1. Mg2Sc12Ga6Ni6Mo [R-3m]: ML-r²SCAN √⟨v_F²⟩ 2.12 ×10⁵ m/s
2. Ac2La3Ag5Sn5Se15 [P-1]: ML-r2SCAN with spin–orbit coupling conduction-band spin-splitting constant α 0.0000 eV Å
3. aluminum carbide [R-3m], P_C defect: ML-r2SCAN with HSE06 band edges (remark: further charges may be stable) transition level ε(1+/0) measured down from the CBM 0.03 eV
4. C14H32Br6As2S [P-1]: ML-r2SCAN+rVV10 elastic tensor component C44 7.5 GPa
5. Y2ScAgC [Cmcm]: ML-r²SCAN θ_Debye 314 K
6. CsCrSeS [R3m]: ML-r²SCAN electron DOS effective mass 1.07 m_e
7. Sc2Ti3O9 [P63/m]: ML-r2SCAN shifted to the HSE06 gap refractive index at 589 nm (E ⊥ c) 2.01
8. Ca2ZnN [Cmcm]: ML-r²SCAN mass density 3.33 g cm⁻³
9. NaSn(HRhO4)I [Pnma]: ML-r2SCAN and r2SCAN+rVV10 optical refractive index 2.17
10. Sr2GeTe2S2 [Ama2], temp. 300 K: ML-r2SCAN+rVV10 Cv-weighted anharmonic phonon linewidth as % of frequency 3.04
11. SiN2 [I41/a]: ML-r2SCAN+rVV10 shifted to the HSE06 gap n∞ 2.06
12. In4SnS4 [Pnma]: ML-r2SCAN, of the electrons alone, at long wavelengths optical refractive index 2.95